Compound  Symmetry  Method  Elastic shear modulus [GPa]
Ti₃BZn  Imma  ML-r²SCAN  85
C₁₂H₂₂ClNO₄  P2₁  ML-r2SCAN+rVV10  5.7